Estimated by a model fitted to DFT

Task: estimate the ML-r2SCAN+rVV10 result for Fe₂B(001) [I4/mcm] on GeAsSe(001) [Pnna] (remark: this method failed a lab check: work of separation).
Answer: ideal work of separation (W_sep) 1.43 J m⁻²

Task: estimate the ML-r2SCAN+rVV10 result for GeSe(001) [Pnma] on NaTmS₂(101̄4) [R3̄m].
Answer: ideal work of separation (W_sep) 0.33 J m⁻²